Surrogate-model predictions

## monoclinic Ga2O3, boron–yttrium defect pair (BGa–YGa)
estimated DFT-HSE06 results
remark: shallow levels aren't counted
(0/+1) defect level below the bottom of the conduction band: 3.52 eV

## theta-Al2O3, antimony–silicon defect pair (SbAl–SiO)
surrogate DFT-HSE06 results
remark: shallow levels aren't counted
(0/+1) defect level below the bottom of the conduction band: 2.96 eV

## HfSiO4 (space group I41/amd), I on O's site next to a vacancy of Hf
ML-estimated DFT-HSE06 results
remark: shallow levels aren't counted
(-1/+1) defect level below the bottom of the conduction band: 5.32 eV

## monoclinic HfO2 (space group P21/c), Al on Hf's site next to O on Hf's site
ML-DFT-HSE06 results
remark: shallow levels aren't counted
(+1/+2) defect level below the bottom of the conduction band: 5.12 eV